# A fitted model's guesses for materials that may not exist (not first-principles results)

Within ML-r2SCAN, AlPdMn2 (I4/mmm, tetragonal) is found to have a cohesive energy of 4.0 eV per atom.

Within ML-r²SCAN+rVV10, CdInSbTe (Pmn21) is found to have a cohesive energy of 2.6 eV per atom.